Machine-learning estimates for known or invented materials:

ZrBi in contact with Si (110) was studied in ML-DFT-r2SCAN, where its interface energy E_int equals 0.36 J/m2. MoRh₃ in contact with AlGaN₂ (0001) was studied in ML-DFT-r2SCAN, where its interface energy E_int equals 1.49 J/m2. Within ML-DFT-r2SCAN, ZrSi in contact with GaP (110) is found to have an interface energy E_int of 0.47 J/m2. Within ML-DFT-r2SCAN, NiSi in contact with c-BN (001) is found to have an interface energy E_int of 3.89 J/m2. LaSn3 on Ge(001) was studied in ML-DFT-r2SCAN, where its interface energy E_int equals 0.28 J/m2. Within ML-DFT-r2SCAN, PtSn₄ in contact with Si (111) is found to have an interface energy E_int of 0.58 J/m2. Within ML-DFT-r2SCAN, YAg in contact with BeTe (001) is found to have an interface energy E_int of -0.81 J/m2. Within ML-DFT-r2SCAN, VPd2 on AlGaAs2(001) is found to have an interface energy E_int of 0.37 J/m2. PtPb₄ in contact with SiGe (001) was studied in ML-DFT-r2SCAN, where its interface energy E_int equals 0.59 J/m2. Y2C on AlN(10-10) was studied in ML-DFT-r2SCAN, where its interface energy E_int equals 1.07 J/m2. YIn₃ in contact with AlP (001) was studied in ML-DFT-r2SCAN, where its interface energy E_int equals 0.46 J/m2. Within ML-DFT-r2SCAN, YSi in contact with Ge (110) is found to have an interface energy E_int of -0.16 J/m2. Within ML-DFT-r2SCAN, Pt3Zn on AlP(001) is found to have an interface energy E_int of -0.12 J/m2. VAu₂ in contact with Ge (001) was studied in ML-DFT-r2SCAN, where its interface energy E_int equals 0.71 J/m2. V₂C in contact with ZnO (0001̄) was studied in ML-DFT-r2SCAN, where its interface energy E_int equals -1.32 J/m2. Pd₅In₃ in contact with InGaP₂ (001) was studied in ML-DFT-r2SCAN, where its interface energy E_int equals 0.73 J/m2.